hexagonal LuZnSn (space group P63/mmc)
functional: ML-r2SCAN meta-GGA
estimated bandgap: 0.00 eV

Fe5Sb5Te2Pd3 (space group Pmm2)
functional: ML-r2SCAN meta-GGA
estimated bandgap: 0.00 eV